These calculated values have been blurred a little, so none is exact

- monoclinic HfO2 [P21/c, #14], vacancy–Sn defect pair (V_O–Sn_Hf): approximate HSE06 binding energy (> 0 is attractive) for neutral pair from neutral constituents 2.14 eV
- monoclinic ZrO2 [P21/c], F on O's site next to F on O's site: approximate HSE06 (remark: at or just beyond a band edge in HSE06) transition level ε(0/-) measured from the VBM 4.7 eV
- rutile TiO2, H–vacancy defect pair (H_i–V_Ti): approximate HSE06 (remark: sensitive to the host's soft mode; the host may rearrange around v_Ti–H_i(0); the host may rearrange around v_Ti(0)) binding energy (> 0 is attractive) for neutral pair from neutral constituents 2.21 eV
- Sc2O3 [Ia-3], B migration by the vacancy mechanism, bixbyite, on Sc's site, paired with a vacancy of Sc, charge -3: approximate r²SCAN barrier to long-range migration in three dimensions 2.2 eV
- bixbyite In2O3 [Ia-3], Ge on In's site next to W on In's site: approximate HSE06 transition level ε(4+/2+) measured from the VBM 2.41 eV
- α-Al2O3 [R-3c], Zn on Al's site next to Zr on Al's site: approximate HSE06 binding energy (> 0 is attractive) for p-type limit, E_F = E_v 0.09 eV
- β-Ga2O3 [C2/m], C on O's site next to Zn on Ga's site: approximate HSE06 binding energy (> 0 is attractive) for C_O′ + Zn_Ga′ ⇌ (C_O–Zn_Ga)′′ -0.53 eV
- wurtzite ZnO [P63mc, #186], vacancy–Ag defect pair (V_Zn–Ag_Zn): approximate HSE06 binding energy (> 0 is attractive) for E_F = E_v + E_g/2 0.23 eV
- wurtzite AlN [P63mc], Hf on Al's site: approximate HSE06 transition level ε(+/0) measured from the VBM 4.67 eV
- h-BN, Mg–Be defect pair (Mg_B–Be_B): approximate HSE06 (remark: Be_B–Mg_B(-2) has rearranged away from the named sites) binding energy (> 0 is attractive) for Be_B′ + Mg_B′ ⇌ (Be_B–Mg_B)′′ -0.27 eV
- InP (indium phosphide) [F-43m, #216], migration of the H interstitial, zinc-blende, q = +1: approximate HSE06 barrier to long-range migration in three dimensions 0.92 eV
- 4H-SiC [P63mc, #186], Si–O defect pair (Si_C–O_C): approximate HSE06 binding energy (> 0 is attractive) for O_C^{••} + Si_C^{×} ⇌ (O_C–Si_C)^{••} 0.32 eV